Surrogate-model predictions

Q: What does estimated r2SCAN+rVV10 give for the Ir (100) [Fm-3m]/MnPd (101) [P4/mmm] interface?
A: The work of separation (WoS) is 4.6 J m⁻².

Task: estimate the estimated r2SCAN+rVV10 result for P4/mmm MnIr(110) on Pnma GeSe(100) (remark: this method failed a lab check: work of separation).
Answer: work of separation (WoS) 2 J m⁻²

Task: estimate the estimated r2SCAN+rVV10 result for the YPo (100) [Fm-3m]/Zr3GeO8 (001) [I-42m] interface (remark: this method failed a lab check: work of separation).
Answer: work of separation (WoS) 2.2 J m⁻²

Task: estimate the estimated r2SCAN+rVV10 result for Im-3m W(100) on P63mc AlN(10-10) (remark: this method failed a lab check: work of separation).
Answer: work of separation (WoS) 3.2 J m⁻²